Crystal & Theory & Remark & Result \\
\hline
interface between a-P$_{0.9}$Sc$_{0.1}$O$_{2.4}$ and GaN & ML-r2SCAN with hybrid band edges & a learned potential made the glass; this method failed a lab check & conduction band lineup (P$_{0.9}$Sc$_{0.1}$O$_{2.4}$ measured from GaN) 4.89 eV \\
interface between a-Zr$_{0.6}$Si$_{0.4}$O$_2$ and ML MoTe$_2$ & ML-r2SCAN with hybrid band edges & a learned potential made the glass; this method failed a lab check & conduction band lineup (Zr$_{0.6}$Si$_{0.4}$O$_2$ measured from MoTe$_2$) 1.46 eV \\
amorphous LaPO4 on InGaAs2 & ML-r2SCAN with hybrid band edges & a learned potential made the glass; this method failed a lab check & conduction band lineup (LaPO$_4$ measured from InGaAs$_2$) 4.11 eV \\
interface between a-P$_2$Zr$_2$O$_9$ and Si & ML-r2SCAN with hybrid band edges & a learned potential made the glass; this method failed a lab check & conduction band lineup (P$_2$Zr$_2$O$_9$ measured from Si) 2.17 eV \\